None of the values below was calculated or measured; each is a machine-learned estimate of what the named method would yield. Some random noise has been added.

Note on the interface between Co(0001) and B-type pentoxide-type Ta2O5(100) containing an amount of H equivalent to 0.33 ML (remark: this method failed a lab check: a work of adhesion's change between two substrates): work of separation after relaxation with estimated r2SCAN+rVV10 is 0.83 J/m².
The estimated r2SCAN relaxed work of separation (impurity left on the energetically preferred surface) for Ni2Si(100) (Co2Si structure) covered first with 1 ML of N and then with Mo(110) (remark: not checked against measurements) is about 1.1 J/m².
For the interfacial segregation energy for B occupying one Ge site at the interface that Ge(110) forms with W (remark: an idealized interface), the estimated r2SCAN value is -0.8 eV.
The short answer is that the estimated r2SCAN interface segregation energy (lowest-energy interface site minus semiconductor bulk site) for a single B interstitial at the buried interface of amorphous SnO2-covered Si(001) (remark: an idealized interface; a learned potential made the glass) is about -4.4 eV.
The predicted binding energy for one Mo atom in an interstitial position paired with one O atom in place of a host Si atom at nearest-neighbour distance in silicon (remark: all defects neutral), using estimated HSE06, is 2.4 eV.
Based on estimated HSE06, the cumulative binding energy for a cluster of two In substituted next to a vacancy in silicon (remark: all defects neutral) is estimated at about 3.9 eV.
Going by estimated HSE06, the defect-defect binding energy for Co at an interstitial site in the first coordination shell of Al at an interstitial site in quartz-type GeO2 (remark: all defects neutral) should be 1.50 eV.
In estimated r2SCAN, the segregation energy associated with Sn at a site normally held by Ge at the Ge(001) face beneath a layer of amorphous HfO2 (remark: an idealized interface; a learned potential made the glass) is about -0.4 eV.
For substitutional Se on the Si site located at the Si(111)/In (body-centred tetragonal) boundary (remark: an idealized interface), the estimated r2SCAN solute segregation energy (energy with the dopant at its preferred interface site less that with it in the semiconductor) is about -1.8 eV.
For rock salt-type TiN(001) coated with Ni(001), with O at 1/2 monolayer coverage at the boundary (remark: this method has passed no lab check, and failed one on pairs that react), estimated r2SCAN+rVV10 gives the separation energy per unit area (after relaxation, impurity kept on the side that minimizes the energy) as 2.2 J/m².
Modelling Na on a host lattice site adjacent to Be substituting for Si in silicon with estimated HSE06, one finds that the defect-pair binding energy (all species neutral, positive for attraction) is 2.1 eV.
Going by estimated r2SCAN, the energy of segregation (dopant at the optimal interface site minus dopant in the semiconductor) for the Zr interstitial in the interfacial region of NiGa (CsCl type)/SiGe(001) (remark: an idealized interface) should be about -2.0 eV.
